Surrogate-model predictions

Crystal, Space group, Case, Theory, Remark, Result
SiC, F-43m, "Ti interstitial carrying total charge 0, 3C", surrogate HSE06, -, migration barrier 2.33 eV
m-HfO2, -, complex of a single Ta atom replacing Hf and Nb on the Hf sublattice at nearest-neighbour separation, ML-predicted HSE06, shallow levels aren't counted, charge transition level (+1/0) below the conduction band minimum 1.44 eV